According to ML-r²SCAN+rVV10, Mo$_2$O$_8$W (P$\bar{3}$m1) has a predicted energy gap including spin-orbit interaction of 0.03 eV.